## Tl₂Sn(SeO₄)₂ [#166], (101̄1) face
ML-r2SCAN+rVV10 results
estimated surface electronic gap: 3.60 eV

## BaCaBiSbO6 [P21/c]
ML-r2SCAN shifted to the HSE06 gap+SOC results
Abbe number (ν_d): 17.1

## H₈C₈SIN₃O₂ [#2]
ML-hybrid DFT (HSE06) results
estimated lowest direct bandgap: 3.15 eV

## Zr₄PtAu₂Si [#8]
ML-DFT (r2SCAN) results
Young's modulus: 128 GPa